| formula | theory | remark | result |
|---|---|---|---|
| CdTe0.6875Se0.3125/In0.75Al0.25As0.375Sb0.625 heterojunction, (110) orientation, at the in-plane lattice constant of GaSb | ML-HSE06 with spin–orbit coupling | this method failed a lab check | valence-band offset (CdSe0.3125Te0.6875 minus In0.75Al0.25As0.375Sb0.625) -0.6 eV |
| Al0.25Ga0.75As/Al0.375Ga0.625As on Si0.75Ge0.25(001) | ML-HSE06 with spin–orbit coupling | this method failed a lab check | valence-band offset (Al0.25Ga0.75As minus Al0.375Ga0.625As) 0.1 eV |